Properties predicted by machine learning for known or invented materials (not simulated directly):

Formula	Space group	Functional	Result
La4In2SnGe3Pd8	No. 49	ML-r2SCAN meta-GGA	A^U 0.3
Ni3InSn2	No. 191	ML-r2SCAN meta-GGA	Im ε_inter at ħω = 5 eV 10